Compound	Symmetry	Case	Method	ΔE$_f$ [eV]
BaIn$_9$Pd$_2$	P6/mmm	neutral vacant Ba site, Ba-rich	ML-r²SCAN	2.08